ML estimates for possibly hypothetical materials (not simulated directly)

| Crystal | Space group | Functional | D_calc [g/cm³] |
|---|---|---|---|
| PaCdCl6 | P-31m | ML-r²SCAN+U+rVV10 | 4.0 |
| Os4ThNa2Si2P2 | I4/mmm | ML-DFT (r2SCAN) | 10 |
| Tl3Er5 | P63/mcm | ML-DFT (PBEsol) | 11 |
| YAcZn2 | P-3m1 | ML-DFT (r2SCAN) | 7.0 |
| Pb2CaCl6 | Pnnm | ML-DFT (r2SCAN) | 3.9 |
| MnLaSiO | P4/nmm | ML-DFT (r2SCAN) | 5.6 |
| HgRbBrF2 | P-1 | ML-r²SCAN+rVV10 | 5.8 |
| Al6Pd3Fe2Li | C2/m | ML-DFT (r2SCAN) | 6.2 |